Compound & Space group & Functional & Formation energy [eV/atom] \\
\hline
Sr4CaP4Pt3 & P-6m2 & ML-r2SCAN+rVV10 & -1.29 \\
La4Al17Pd3Pt3 & C2/m & ML-DFT-r2SCAN & -0.81 \\
Tl2ZnZrSe4 & C2/c, no. 15 & ML-DFT-r2SCAN & -0.98 \\
GaY2 & Fddd, no. 70 & ML-DFT-r2SCAN & -0.51 \\